Surrogate-model predictions

We ran ML-predicted DFT-r2SCAN on diffusion of silicon-site barium via silicon vacancies in 4H-SiC (doubly positive) and found that its migration barrier is 5.03 eV.